Surrogate-model predictions

Compound  Method  Remark  Result
hexagonal Ti2GaC(0001) with a hexagonal NbAu2(10-10) overlayer  estimated r²SCAN+rVV10  -  work per unit area to separate the interface into two free surfaces 4.44 J/m2
P4/mmm CuAu(101) on I-4 Ni3P(101)  estimated r²SCAN+rVV10  -  work per unit area to separate the interface into two free surfaces 2.72 J/m2
tetragonal BiOBr(001) with a PbFCl-type LaSF(101) overlayer  estimated r²SCAN+rVV10  -  work per unit area to separate the interface into two free surfaces 0.45 J/m2
fcc Cu(111) with an A15 Nb3Au(111) overlayer  estimated r²SCAN+rVV10  -  work per unit area to separate the interface into two free surfaces 3.38 J/m2
Pmmn Ag3Sn(100) on Immm Sr2PdO3(001)  estimated r²SCAN+rVV10  this method failed a lab check: work of separation  work per unit area to separate the interface into two free surfaces 0.73 J/m2
P63/mmc Zr(10-11) on Pnna BiTaO4(100)  estimated r²SCAN+rVV10  this method failed a lab check: work of separation  work per unit area to separate the interface into two free surfaces 3.63 J/m2
tetragonal Cu2ZnSnSe4(100) with a tetragonal SnF4(001) overlayer  estimated r²SCAN+rVV10  -  work per unit area to separate the interface into two free surfaces 0.38 J/m2
cubic LaPt2(111) with a cubic ScAl3(100) overlayer  estimated r²SCAN+rVV10  -  work per unit area to separate the interface into two free surfaces 2.93 J/m2
F-43m ScNiBi(110) on P42/mnm MgH2(100)  estimated r²SCAN+rVV10  -  work per unit area to separate the interface into two free surfaces 1.31 J/m2
β-ZrMo2O8(20-1) with an α-SrUO4(01-12) overlayer  estimated r²SCAN+rVV10  -  work per unit area to separate the interface into two free surfaces 1.25 J/m2
Zn(0001) on MoSi-ended Mo3Si(001) (A15 structure)  estimated r²SCAN+rVV10  this method has passed no lab check, and failed one on pairs that react  reversible work per unit area to separate the interface into two free surfaces 2.53 J/m2
hexagonal Pr(0001) with a hexagonal Ti(0001) overlayer  estimated r²SCAN+rVV10  -  work per unit area to separate the interface into two free surfaces 2.76 J/m2
P63/mmc Ti(0001) on P42/mmc PtS(101)  estimated r²SCAN+rVV10  this method failed a lab check: work of separation  work per unit area to separate the interface into two free surfaces 3.96 J/m2
cubic BaZrO3(110) with an orthorhombic FeAl3Si2(001) overlayer  estimated r²SCAN+rVV10  this method failed a lab check: work of separation  work per unit area to separate the interface into two free surfaces 1.53 J/m2
Pm-3m NiAl(110) on F-43m GaAs(111)A  estimated r²SCAN+rVV10  this method failed a lab check: work of separation  work per unit area to separate the interface into two free surfaces 1.29 J/m2
CrB-type NiB(010) with a rhombohedral PdCoO2(0001) overlayer  estimated r²SCAN+rVV10  -  work per unit area to separate the interface into two free surfaces 4.23 J/m2
orthorhombic Pd7Se4(100) with an AlB2-type YSi2(10-11) overlayer  estimated r²SCAN+rVV10  -  work per unit area to separate the interface into two free surfaces 2.62 J/m2
cubic Cu3NbS4(110) with an orthorhombic GdAlO3(001) overlayer  estimated r²SCAN+rVV10  -  work per unit area to separate the interface into two free surfaces 1.28 J/m2
Im-3m Cr(100) on P4/nmm BiOI(001)  estimated r²SCAN+rVV10  this method failed a lab check: work of separation  work per unit area to separate the interface into two free surfaces 0.47 J/m2
Pm-3m LaPb3(100) on R-3c LaCuO3(01-12)  estimated r²SCAN+rVV10  -  work per unit area to separate the interface into two free surfaces 4.36 J/m2
Fd-3m LaPt2(110) on Pnma GdScO3(001)  estimated r²SCAN+rVV10  this method failed a lab check: work of separation  work per unit area to separate the interface into two free surfaces 1.92 J/m2
orthorhombic PtSi(101) with a Heusler Co2MnSn(111) overlayer  estimated r²SCAN+rVV10  -  work per unit area to separate the interface into two free surfaces 3.71 J/m2
cubic AlAs(111)A with a rhombohedral TlErS2(0001) overlayer  estimated r²SCAN+rVV10  -  work per unit area to separate the interface into two free surfaces 0.45 J/m2
trigonal CaSb2O6(11-20) with a rhombohedral InF3(0001) overlayer  estimated r²SCAN+rVV10  -  work per unit area to separate the interface into two free surfaces 1.2 J/m2
P63/mmc Pt2B(0001) on P4/nmm BiOF(001)  estimated r²SCAN+rVV10  this method failed a lab check: work of separation  work per unit area to separate the interface into two free surfaces 0.76 J/m2
P63/mmc Mg(0001) on P-6m2 LiPd(10-10)  estimated r²SCAN+rVV10  -  work per unit area to separate the interface into two free surfaces 2.83 J/m2
hexagonal Ru(10-10) with a monoclinic Pt3Si(10-1) overlayer  estimated r²SCAN+rVV10  -  work per unit area to separate the interface into two free surfaces 4.17 J/m2
Na(110) on VC(110)  estimated r²SCAN+rVV10  this method has passed no lab check, and failed one on pairs that react  reversible work per unit area to separate the interface into two free surfaces 1.82 J/m2
C2/m Ta2Te3(20-1) on Pm-3m TbMg(111)  estimated r²SCAN+rVV10  -  work per unit area to separate the interface into two free surfaces 1.73 J/m2
orthorhombic CaBr2(110) with a cubic CuCl(110) overlayer  estimated r²SCAN+rVV10  -  work per unit area to separate the interface into two free surfaces 0.23 J/m2
orthorhombic Rb2ZnCl4(001) with a β-Mn-type Mo3Al2C(110) overlayer  estimated r²SCAN+rVV10  this method failed a lab check: work of separation  work per unit area to separate the interface into two free surfaces 0.71 J/m2
Pm-3m ErMg(100) on F-43m AlSb(100)  estimated r²SCAN+rVV10  this method failed a lab check: work of separation  work per unit area to separate the interface into two free surfaces 2.43 J/m2